Estimated by a model fitted to DFT

| Compound | Symmetry | Case | Functional | Remark | Result |
|---|---|---|---|---|---|
| bixbyite In2O3 | Ia-3 | missing O atom beside Zn substituting for In | ML-HSE06 | shallow levels aren't counted | ε(+2/+1) − E_V 0.22 eV |
| wurtzite GaN | - | La_Ga-Mn_Ga complex | ML-HSE06 | - | binding energy of the complex formed via La_Ga(0) + Mn_Ga(+2) → La_Ga–Mn_Ga(+2) 0.36 eV |
| monoclinic ZrO2 | - | +6 state of Mo in interstitial configuration | ML-predicted r2SCAN | - | rate-limiting migration barrier 2.23 eV |
| α-quartz GeO2 | P3121 | H atom at an interstitial site beside a Fe atom at an interstitial site | ML-HSE06 | shallow levels aren't counted | transition level above valence band (0/-1) 4.94 eV |
| monoclinic HfO2 | - | complex of B replacing a Hf atom and a Hf interstitial | estimated HSE06 | - | binding energy (attraction positive) for B_Hf(-1) + Hf_i(+1) → B_Hf–Hf_i(0) 3.01 eV |
| zinc-blende InP | F-43m | interstitial F atom next to the P_In substitutional defect | ML-estimated HSE06 | shallow levels aren't counted | E(+1/-1) − E_VBM 1.24 eV |
| 3C-SiC | F-43m | O at an interstitial site paired with Bi substituting for C at nearest-neighbour distance | ML-estimated HSE06 | - | equilibrium binding energy at mid-gap 0.1 eV |
| wurtzite AlN | P63mc | Mg on Al's site next to Mn on Al's site | ML-predicted HSE06 | - | binding energy when E_F lies at mid-gap -0.34 eV |
| β-Si3N4 | - | complex of B substituting for Si and Nb replacing a Si atom | ML-predicted HSE06 | - | binding energy with pair and constituents neutral 3.28 eV |
| bulk hexagonal BN | - | single Mn interstitial and a single Ca atom replacing B on neighbouring sites | ML-HSE06 | shallow levels aren't counted | transition level below conduction band (+1/0) 2.19 eV |
| InGaZnO4 | P2/m | B_In-F_i pair, an ordered alloy | estimated HSE06 | - | binding energy (positive if they attract) (B_In(0) + F_i(-1) → B_In–F_i(-1)) 0.4 eV |
| sapphire (aluminum oxide) | - | Ba atom occupying an Al lattice site complexed with interstitial vanadium | ML-HSE06 | - | Eb for (Ba_Al-vanadium_i)^••• formed from Ba_Al^× + vanadium_i^••• (> 0 is attractive) 0.78 eV |
| zinc-blende ZnTe | - | diffusing As interstitials in charge state 0 | ML-estimated HSE06 | - | diffusion barrier 0.45 eV |
| zincite (ZnO) | - | Ag on Zn's site next to B on Zn's site | surrogate HSE06 | - | energy lowering upon pairing, Ag_Zn(0) + B_Zn(+1) → Ag_Zn–B_Zn(+1) 0.49 eV |
| diamond cubic Si | Fd-3m | nearest-neighbor pair of Se substituting for Si and a Ga_Si substitution | ML-predicted HSE06 | - | binding energy for Ga_Si(-1) + Se_Si(+1) → Ga_Si–Se_Si(0) 0.99 eV |
| C | - | I_C-V_C pair in charge state -1, diamond-cubic | ML-r2SCAN | - | migration energy 9.8 eV |